Throughout this document, values are a machine-learned model's estimates of what the named functional would produce, not calculations or measurements. Some random noise has been added.

Applied to a zirconium interstitial defect neighboring a barium substitutional in Ge (germanium), estimated HSE gives the binding energy (positive if they attract) (between neutral defects) as about 2.44 eV.
We report the estimated HSE binding energy of the complex for neutral pair from neutral constituents (energy cost of separating the pair) for the Pd_Ge–Pd_i complex in germanium (Ge) as 1.59 eV.
For the complex formed by substitutional vanadium and an interstitial hafnium atom in diamond-cubic germanium (Fd-3m), estimated HSE gives the Eb (positive = bound) for neutral defects as 1.5 eV.
For a C–Au defect pair (C_Ge–Auᵢ) in α-germanium, the complex binding energy (> 0 is attractive) for neutral defects at the estimated HSE level of theory is 0.6 eV.
In the estimated HSE description of the Si2Al2V cluster in germanium (Ge), the vacancy-dopant cluster binding energy (amount by which the neutral cluster lies below all its isolated neutral parts) is about 0.8 eV.
Our estimated HSE estimate of the E$_b$ for neutral defects (positive = bound) for the ($\mathrm{Mg_{Si}}$ + $\mathrm{H_{Si}}$) complex in zinc-blende Si$_{0.5}$Ge$_{0.5}$ (F$\bar{4}$3m, no. 216, an ordered alloy) is 0.9 eV.
For the attachment energy (one extra neutral interstitial joining a neutral cluster, positive if bound) for diamond cubic Si (Fd-3m) containing the Sc_i defect attached to a vacant site bordered by three Be in substitutional positions, the estimated HSE value is 3.4 eV.
With the estimated HSE functional, the stepwise interstitial binding energy for interstitial Ni held at a vacancy whose nearest neighbours include one B in Si-I (remark: all defects neutral) works out to 3.6 eV.
Modelling the (Sc$_{Si}$ + Cr$_{i}$) complex in zincblende Si$_{0.5}$Ge$_{0.5}$ (an ordered alloy) with estimated HSE, one finds that the binding energy (positive if they attract) (between neutral defects) is about 1.7 eV.
According to estimated HSE, the binding energy (positive if they attract) (between neutral defects) for a Fᵢ-Taᵢ pair in zinc-blende SiGe (F4̄3m, no. 216, compositionally ordered alloy) equals 1.5 eV.
Checked the estimated HSE E_bind for neutral defects (positive means attraction) for the complex formed by boron in an interstitial position and tungsten in an interstitial position in zinc-blende SiGe (#216, alloy with ordered site occupancy) and got 1.70 eV.
Property: binding energy of the complex (positive = bound) for neutral pair from neutral constituents; system: a nearest-neighbor Pd_Si–Sc_i pair in Si; estimated HSE value: about 2.1 eV.
The binding energy E$_b$ (isolated defects minus complex) for neutral defects for a pair made of a copper interstitial and an antimony substitutional in diamond cubic elemental silicon (Fd-3m), according to estimated HSE, is -0.19 eV.
We consider Na on Si's site next to P on Si's site in zinc-blende SiGe (F-43m, an ordered alloy), for which the estimated HSE binding energy (positive if they attract) (between neutral defects) is 1.43 eV.
Entry for a substitutional N atom complexed with the Mn interstitial in elemental silicon (Si): estimated HSE complex binding energy (energy cost of separating the pair) for neutral defects = 1.8 eV.
The binding energy (positive if they attract) (between neutral defects) for the Cr–Ga complex (Crᵢ–Ga(Si)) in zinc-blende SiGe (F4̄3m, an ordered alloy), according to estimated HSE, is about 1.6 eV.
